Neural-network predictions for possibly hypothetical materials (not calculations)

Calculations on the Ni(Ir) alloy at 700 K with ML-r²SCAN yield a grain boundary segregation free energy of -0.21 eV.

With ML-r²SCAN, we obtain for In in Co at 800 K a grain boundary segregation free energy of -0.67 eV.

Calculations on the Al(Ga) alloy at 900 K with ML-r²SCAN yield a grain boundary segregation free energy of -0.24 eV.

With ML-r²SCAN, we obtain for the Ta(Zn) alloy at 900 K a grain boundary segregation free energy of -0.80 eV.

Calculations on the Rh(H) alloy at 800 K with ML-r²SCAN yield a grain boundary segregation free energy of -0.37 eV.

Calculations on the Ru(Tc) alloy at 400 K with ML-r²SCAN yield a grain boundary segregation free energy of -0.10 eV.

With ML-r²SCAN, we obtain for the Cu(F) alloy at 500 K a grain boundary segregation free energy of -0.97 eV.

Calculations on the Cu(Li) alloy at 750 K with ML-r²SCAN yield a grain boundary segregation free energy of -0.23 eV.